1. VSb2 on GaAs(001): ML-r²SCAN interface energy 0.82 J/m²
2. NbPd<sub>3</sub> on CdS(0001): ML-r²SCAN interface energy 0.72 J/m²
3. CuGa2 on InP(110): ML-r²SCAN interface energy 0.62 J/m²
4. LaRh<sub>2</sub> on Si(001), with Er segregated at the interface: ML-r²SCAN interface energy -0.99 J/m²
5. Nb3Os on β-Ga2O3(100): ML-r²SCAN interface energy -0.64 J/m²
6. Ti<sub>4</sub>P<sub>3</sub> on 3C-SiC(001): ML-r²SCAN interface energy 2.21 J/m²
7. Ti2Ga3 on AlN(0001): ML-r²SCAN interface energy 2.05 J/m²
8. Ni<sub>3</sub>Si on GaSb(001): ML-r²SCAN interface energy 1.13 J/m²
9. Hf<sub>2</sub>Si on InAlAs<sub>2</sub>(110): ML-r²SCAN interface energy 0.86 J/m²
10. TiAl<sub>2</sub> on CdTe(001): ML-r²SCAN interface energy 0.92 J/m²
11. HfGe on AlSb(110): ML-r²SCAN interface energy 1.03 J/m²
12. Au<sub>2</sub>Pb on InGaP<sub>2</sub>(001): ML-r²SCAN interface energy 0.40 J/m²
13. NbPtSi on Si(110): ML-r²SCAN interface energy 1.01 J/m²
14. Pt<sub>3</sub>Si on AlN(000-1): ML-r²SCAN interface energy 1.37 J/m²
15. Mo<sub>3</sub>S<sub>4</sub> on AlN(10-10): ML-r²SCAN interface energy 2.12 J/m²
16. Ti3Ga on GaN(10-10): ML-r²SCAN interface energy -0.88 J/m²
17. Sc<sub>3</sub>Si<sub>5</sub> on AlP(001): ML-r²SCAN interface energy 0.38 J/m²
18. Ag<sub>3</sub>Sb on 3C-SiC(110): ML-r²SCAN interface energy 2.25 J/m²
19. ReSi on ZnS(110): ML-r²SCAN interface energy 1.67 J/m²
20. ZrH on AlGaAs<sub>2</sub>(001): ML-r²SCAN interface energy -0.30 J/m²
21. TiIr on GaN(000-1): ML-r²SCAN interface energy 0.26 J/m²
22. ZrNi3 on AlP(110): ML-r²SCAN interface energy 0.77 J/m²
23. Hf<sub>5</sub>Si<sub>3</sub> on Si(111), with Pt segregated at the interface: ML-r²SCAN interface energy 0.37 J/m²
24. W5Si3 on diamond(111): ML-r²SCAN interface energy 3.46 J/m²